Surrogate-model predictions

When N interstitial migration in ZnO (triply positive) is calculated with surrogate DFT (r2SCAN), the migration barrier is 1.55 eV. When Al on N's site next to As on Al's site in wurtzite AlN (P63mc) is calculated with surrogate hybrid DFT (HSE06) (remark: shallow levels aren't counted), the charge-state transition level (+6/+4) referenced to the VBM is 0.84 eV. When a pair made of K in an interstitial position and a F-for-P substitution (K$_\text{i}$–F$_\text{P}$) in GaP is calculated with ML-predicted hybrid DFT (HSE06) (remark: shallow levels aren't counted), the charge-state transition level (+3/+2) under the CBM is 1.75 eV. We ran ML-estimated hybrid DFT (HSE06) on a pair made of a Zn-for-Si substitution and a P-for-Ge substitution (ZnSi–PGe) in zinc-blende SiGe (F$\bar{4}$3m, No. 216) (long-range-ordered alloy) and found that its binding energy E$_{b}$ (energy cost of separating the pair) for P$_\text{Ge}^{•}$ + Zn$_\text{Si}$′′ ⇌ (P$_\text{Ge}$-Zn$_\text{Si}$)′ is 1.17 eV.